Approximate values from a learned model for real and hypothetical materials (not first-principles results).

We ran ML-r²SCAN+rVV10 with HSE06 band edges on the interface between indium(101) and lead fluoride (111) and found that its Ec − EF at the interface is 1.8 eV.

When Cs4Ni3O5(O2) [C2/m] is calculated with ML-r²SCAN+U, the hole effective mass is 11 m_0.

When palladium(II) selenide (001) (P42/mbc) covered by V2MoO8(100) (Cmm2) is calculated with ML-r²SCAN+rVV10 (remark: this method failed a lab check), the work per unit area to separate the interface into two free surfaces is 0.7 J m-2.

We ran ML-r2SCAN on Sc2S3Sn [No. 164] and found that its K0 is 65 GPa.

When Sr2Ga2GeO7 [No. 4] is calculated with ML-r2SCAN, the high-frequency dielectric constant ε∞ (r2SCAN) is 3.1.

We ran ML-HSE06 on the (021) face of ScBO3 (scandium borate) [No. 63] (from the bulk band edges) and found that its ionization potential (IP) is 8.4 eV.

We ran ML-HSE06 with spin–orbit coupling on InxGa1−xAs (x = 0.75)/In0.5Al0.5As0.5Sb0.5 on InP(001) (remark: this method failed a lab check) and found that its valence band offset Ev(first layer) − Ev(second layer) is -0.3 eV.

We ran ML-r2SCAN on Na2In2Si2TeS10 [No. 9] and found that its low-frequency dielectric constant is 13.

We ran ML-r²SCAN+rVV10 with HSE06 band edges on magnesium fluoride (110) (P42/mnm) grown on barium titanate (100) (Amm2) and found that its valence band offset Ev(film) − Ev(substrate) is -3.1 eV.

When Cs2HgSnSe4 [No. 121] is calculated with ML-r2SCAN, the κL (avg., isotopically pure, 300 K, r2SCAN-BTE) is 0.6 W m⁻¹ K⁻¹.

When amorphous boron-nitrogen (66 at.% B and 34 at.% N, mass density 2.671 g cm⁻³) is calculated with ML-r²SCAN+rVV10 (remark: a learned potential made the glass), the Young's modulus is 380 GPa.

We ran ML-PBEsol on the (100) face of Fe5CoAl6 [No. 10] and found that its electron work function is 4.7 eV.